To the reader: each result here is what a machine-learned model estimates the named functional would give, not a calculation or measurement. Some random noise has been added.

The separation energy per unit area (after relaxation, impurity kept on the side that minimizes the energy) obtained with ML-r2SCAN for Au(111) in contact with TaSi2(11-21) (C40 structure) across an interface containing 0.44 ML of N (remark: not checked against measurements) is 1.26 J/m2.
Using ML-r2SCAN, we find that the segregation energy per dopant atom for an extra Nb atom between lattice sites sitting between the PdSi (MnP type) film and the Si(110) surface (remark: an idealized interface) is -1.52 eV.
For GaP (F-43m) containing substitutional Mo on the Ga site and Zr substituting for Ga as nearest neighbours, the binding energy (separated minus paired, all defects neutral) at the ML-HSE06 level of theory is 0.5 eV.
Checked the ML-r2SCAN interface segregation energy for substitutional As at an interface site in the PdSi/SiGe(110) stack (remark: an idealized interface) and got -0.95 eV.
Entry for an extra B atom between lattice sites and a single Y atom replacing Sn side by side in litharge-type SnO: ML-HSE06 neutral-state binding energy = -0.5 eV.
The predicted relaxed separation energy per unit area for the Sc(0001)/In2O3(110) (bixbyite structure) stack with an amount of B equivalent to 1.13 ML between the layers (remark: not checked against measurements), using ML-r2SCAN, is 3.9 J/m2.
For Bi(0001) bonded to VC(001) (rock salt structure) with a sheet density of 3.9e14 H atoms per cm² in between (remark: this method has passed no lab check, and failed one on pairs that react), we find the ML-r2SCAN+rVV10 interfacial work of separation (both surfaces relaxed, impurity retained by the one that binds it more strongly) to be 0.3 J/m².
The table lists the ML-r2SCAN interfacial work of separation for Ta2O5(100) (B-type pentoxide structure) covered first with H at an areal density of 11.2 nm^-2 and then with Ru(0001) (remark: not checked against measurements) as about 0.12 J/m2.
